| Formula | Symmetry | Theory | Result |
|---|---|---|---|
| monoclinic Li2Rh2US6 | C2/m | ML-r2SCAN+rVV10 and r2SCAN | elastic constant (C11) 116 GPa |
| Sr3Ni2Zn9 | Immm | ML-r²SCAN | interband ε2 (2 eV) 14 |